1. HgZnBeTe2Se(010) slab in Cm, from the bulk band edges: ML-r²SCAN+rVV10 ionization energy 5.31 eV
2. RaSO4(001) slab in Pnma, from the bulk band edges: ML-r²SCAN ionization energy 7.13 eV
3. gallium arsenate (GaAsO4) in P2/c, (010) surface plane, from the bulk band edges: ML-HSE ionization energy 9.81 eV
4. Mg6ZnFeO8 in Cmmm, (041) surface, from the bulk band edges: ML-HSE ionization energy 3.89 eV
5. Sb3AuO6(110) slab in P2/m, from the bulk band edges: ML-r²SCAN ionization energy 5.41 eV
6. LiIn2S3I in Cm, (11-1) surface, from the bulk band edges: ML-r²SCAN+rVV10 ionization energy 6.45 eV
7. KBi3O4I2 in Amm2, (100) surface, from the bulk band edges: ML-r²SCAN ionization energy 5.91 eV
8. Bi4MnSe7 in C2/m, (111) surface, from the bulk band edges: ML-r²SCAN+rVV10 ionization energy 4.92 eV
9. W2AcRbO8(131) slab in C2/m, from the bulk band edges: ML-HSE ionization energy 7.77 eV
10. Ba3Si6O12N2(10-10) slab in R-3, from the bulk band edges: ML-HSE ionization energy 6.86 eV
11. nickel hydrogencyanamide (NiC2N4H2) in Pnnm, (102) surface plane, from the bulk band edges: ML-HSE ionization energy 6.77 eV
12. lanthanum arsenate (LaAsO4) in P2_1/c, (001) surface plane, from the bulk band edges: ML-HSE ionization energy 8.57 eV
13. CrGa2InO6(001) slab in C2/c, from the bulk band edges: ML-HSE ionization energy 7.40 eV
14. GaScCu2O4(01-12) slab in P-3m1, from the bulk band edges: ML-HSE ionization energy 5.38 eV
15. Ga2CaAs2(001) slab in P2/m, from the bulk band edges: ML-r²SCAN+rVV10 ionization energy 3.78 eV
16. Ta2NaRbO6(112) slab in P4/mmm, from the bulk band edges: ML-r²SCAN+rVV10 ionization energy 6.40 eV
17. CaSi2O2N2(100) slab in Pbcn, from the bulk band edges: ML-r²SCAN ionization energy 3.40 eV
18. AlHg2AgSe4(105) slab in I-42m, from the bulk band edges: ML-HSE ionization energy 6.13 eV
19. double perovskite NbCoSr2O6(111) slab in Fm-3m, from the bulk band edges: ML-r²SCAN+U ionization energy 5.03 eV
20. RuPoBr6(10-10) slab in P-31c, from the bulk band edges: ML-HSE ionization energy 6.53 eV
21. TlI in Cmcm, (111) surface, from the bulk band edges: ML-r²SCAN+rVV10 ionization energy 5.71 eV
22. CaSn2O3 in P-1, (01-2) surface, from the bulk band edges: ML-r²SCAN ionization energy 4.68 eV
23. AgInO2 in P63/mmc, (10-10) surface, from the bulk band edges: ML-r²SCAN ionization energy 5.84 eV
24. NaInO5S(110) slab in C2/c, from the bulk band edges: ML-HSE ionization energy 8.63 eV
25. LuNaCl4(011) slab in Pbcn, from the bulk band edges: ML-HSE ionization energy 8.78 eV
26. pyrochlore lanthanum zirconate(211) slab, from the bulk band edges: ML-HSE ionization energy 6.11 eV
27. Dy3YO6 in R-3, (21-34) surface, from the bulk band edges: ML-r²SCAN (remark: 4f levels left out) ionization energy 5.31 eV
28. GeTiO4(101) slab in I4_1/a, from the bulk band edges: ML-r²SCAN ionization energy 7.52 eV
29. Ge9Si(001) slab in Cmcm, from the bulk band edges: ML-HSE ionization energy 4.78 eV
30. Sc3NaAsS6(01-2) slab in P1, from the bulk band edges: ML-r²SCAN+rVV10 ionization energy 5.42 eV
31. TaSnAlO6(011) slab in P2_1, from the bulk band edges: ML-HSE ionization energy 8.57 eV
32. In2Ca3P4(001) slab in Pnma, from the bulk band edges: ML-HSE ionization energy 3.83 eV